Surrogate-model predictions

ML-predicted r2SCAN gives vacancy-mediated cobalt diffusion in SiC [P63mc] (4H, on C's site, paired with a vacancy of C, charge +1) an activation energy for migration of 4.04 eV.
ML-r2SCAN gives interstitial Ga atoms carrying total charge +3 in Si3N4 (β-phase) a migration energy of 0.09 eV.
ML-predicted r2SCAN gives the Te_O-V_O pair in the +2 charge state in HfSiO4 [I41/amd] (zircon-type) a rate-limiting migration barrier of 3.43 eV.
ML-r2SCAN predicts that mobile interstitial Br in the -1 charge state in ZnS [F-43m] (zinc-blende) has a diffusion barrier of 0.75 eV.